ML-estimated c-axis length of TmScSn (P-62m, hexagonal) at 300 K: 2.084 Å